Rough figures, taken from calculations and perturbed at random

crystal & symmetry & system & method & remark & result \\
\hline
4H-SiC & - & missing silicon atom adjacent to a missing silicon atom ($\mathrm{v_{Si}}$–$\mathrm{v_{Si}}$) & approximate hybrid DFT (HSE06) & v_Si–v_Si(-1) can rearrange into a lower defect; v_Si–v_Si(-2) can rearrange into a lower defect; the host may rearrange around v_Si–v_Si(-1) & charge-state transition level (2-/-) referenced to the VBM 1.79 eV \\
wurtzite AlN & P6$_{3}$mc & sulfur-on-nitrogen substitution adjacent to a gallium-on-aluminum substitution ($\mathrm{S_{N}}$–$\mathrm{Ga_{Al}}$) & approximate hybrid DFT (HSE06) & - & charge-state transition level (-/0) referenced to the VBM 5.71 eV \\
β-Si$_{3}$N$_{4}$ & - & oxygen interstitial adjacent to a magnesium-on-silicon substitution ($\mathrm{O_{i}}$–$\mathrm{Mg_{Si}}$) & approximate hybrid DFT (HSE06) & Mg_Si–O_i(+1) can rearrange into a lower defect; Mg_Si–O_i(0) can rearrange into a lower defect; Mg_Si–O_i can rearrange into a lower defect & charge-state transition level (0/+) referenced to the VBM 0.44 eV \\
monoclinic HfO$_{2}$ & - & yttrium-on-hafnium substitution adjacent to a nitrogen-on-oxygen substitution ($\mathrm{Y_{Hf}}$–$\mathrm{N_{O}}$) & approximate hybrid DFT (HSE06) & the host may rearrange around N_O–Y_Hf(+1) & charge-state transition level (2-/+) referenced to the VBM 2.16 eV \\
monoclinic ZrO2 & P21/c & vacancy of O next to a vacancy of Zr & approximate hybrid DFT (HSE06) & - & charge-state transition level (3-/2-) referenced to the VBM 5.11 eV \\
alpha-quartz SiO2 & P3221 & P on Si's site next to interstitial H & approximate hybrid DFT (HSE06) & P_Si–H_i(+2) is lower with its parts further apart & charge-state transition level (0/2+) referenced to the VBM 3.64 eV \\
rhombohedral AlLaO$_{3}$ & - & missing lanthanum atom adjacent to a strontium-on-lanthanum substitution ($\mathrm{v_{La}}$–$\mathrm{Sr_{La}}$) & approximate hybrid DFT (HSE06) & - & charge-state transition level (4-/3-) referenced to the VBM 1.03 eV \\
wurtzite GaN & P63mc & Mn on Ga's site next to interstitial N & approximate hybrid DFT (HSE06) & - & charge-state transition level (0/+) referenced to the VBM 1.08 eV \\
fluorite CaF$_{2}$ & - & sodium-on-calcium substitution ($\mathrm{Na_{Ca}}$) & approximate hybrid DFT (HSE06) & - & charge-state transition level (0/+) referenced to the VBM 0.71 eV \\
wurtzite ZnO & P6$_{3}$mc & tin-on-zinc substitution adjacent to a magnesium-on-zinc substitution ($\mathrm{Sn_{Zn}}$–$\mathrm{Mg_{Zn}}$) & approximate hybrid DFT (HSE06) & - & charge-state transition level (+/2+) referenced to the VBM 2.42 eV \\
α-Al2O3 & R-3c & N on O's site next to Zr on Al's site & approximate hybrid DFT (HSE06) & - & charge-state transition level (0/+) referenced to the VBM 2.17 eV \\
ordered Hf$_{0.5}$Zr$_{0.5}$O$_{2}$ & Pc & silicon-on-hafnium substitution adjacent to a lanthanum-on-zirconium substitution ($\mathrm{Si_{Hf}}$–$\mathrm{La_{Zr}}$), an ordered alloy & approximate hybrid DFT (HSE06) & the host may rearrange around La_Zr–Si_Hf(+1); the host may rearrange around La_Zr–Si_Hf(+2) & charge-state transition level (+/2+) referenced to the VBM 0.27 eV \\
periclase (MgO) & - & scandium-on-magnesium substitution adjacent to a boron-on-magnesium substitution ($\mathrm{Sc_{Mg}}$–$\mathrm{B_{Mg}}$) & approximate hybrid DFT (HSE06) & - & charge-state transition level (+/2+) referenced to the VBM 5.41 eV \\
cubic In$_{2}$O$_{3}$ & - & zinc-on-indium substitution adjacent to a nitrogen-on-oxygen substitution ($\mathrm{Zn_{In}}$–$\mathrm{N_{O}}$) & approximate hybrid DFT (HSE06) & - & charge-state transition level (2+/3+) referenced to the VBM 1.74 eV \\
hexagonal La$_{2}$O$_{3}$ & P$\bar{3}$m1 & missing lanthanum atom adjacent to a hafnium-on-lanthanum substitution ($\mathrm{v_{La}}$–$\mathrm{Hf_{La}}$) & approximate hybrid DFT (HSE06) & - & charge-state transition level (0/+) referenced to the VBM 0.48 eV \\
molybdenite (MoS$_{2}$) & P6$_{3}$/mmc & hydrogen interstitial adjacent to a tungsten-on-molybdenum substitution ($\mathrm{H_{i}}$–$\mathrm{W_{Mo}}$) & approximate hybrid DFT (HSE06) & - & charge-state transition level (0/+) referenced to the VBM 1.17 eV \\